# Machine-learning estimates for materials that may not exist (not simulated directly)

## BeNi7C32O32 (R3)
ML-HSE06 hybrid DFT results
estimated band gap: 2.43 eV